Estimates, from a fitted model

Each compound, then its ML-estimated thermal conductivity [W/m·K]
CoTe₆Tl₉ 0.42
BaO₆Si₂Zn 2.1
Cl₂O₅ 2.2
AlGe₃LiO₈ 3.4
Na₃O₂₈P₁₀Rb₃ 1.4
La0.39In0.61As 2.0
NbGeNi 10
FeSb (iron antimonide) 5.6
Rb₁.₉₄K₀.₀₆CdCl₄ (rubidium potassium cadmium chloride) 0.9
AsBi₃O₃ 1.3
Li₂CaV₄O₁₂ (lithium calcium vanadium oxide) [P4/nbm] 2.2
intermetallic Sr₂₁Mn₄Bi₁₈ 1.1
intermetallic SmRh₂.₂Co₀.₈ 14
CaH₄O₆W 1.7
TbBiO₃ (terbium bismuth oxide) [Pnma] 1.3
LaMo₂NO₈ 1.7
CdGe₀.₁₃Sn₀.₈₇As₂ 4.4
TiRuAs (titanium ruthenium arsenide) 5.6
Gd₃In₅O₁₂ (gadolinium indium oxide) 5.8
CrSnS₃ (chromium tin sulfide) 1.5
Zn3SnGe2As4P2 3.4
Zn0.98Ag0.02Se [P63mc] 7.4
intermetallic In₉Ni₄Ru₁₁ 10
B₅CeNO₁₁ 3.8